Estimates only: a machine-learned model predicted what each named method would give, and no value below is a calculation or measurement. Some random noise has been added.

Turning to Pt substituting for Ti immediately neighbouring interstitial Ni in SrTiO3 (I4/mcm), the ML-predicted HSE06 binding energy (separated minus paired, all defects neutral) amounts to 2.4 eV.
For an interstitial Li atom and an interstitial Au atom in adjacent positions in the wurtzite AlN lattice, we find the ML-predicted HSE06 pair binding energy (neutral charge states, negative if unbound) to be 3.44 eV.
System: Fe at an interstitial site adjacent to substitutional Li on the Si site in 3C-SiC; functional: ML-predicted HSE06; pair binding strength (energy by which the neutral pair lies below its separate neutral constituents): about 4.4 eV.
Going by ML-predicted HSE06, the association energy (energy released on pairing, with all species neutral) for a pair of adjacent defects in InGaAs2 comprising an extra Sc atom between lattice sites and the Cd-on-Ga substitution should be 1.6 eV.
ML-predicted HSE06 | Al on the Sr sublattice and interstitial Ta on neighbouring sites in SrTiO3 | complex binding energy (sum of the two neutral formation energies minus that of the neutral pair) | 3.40 eV
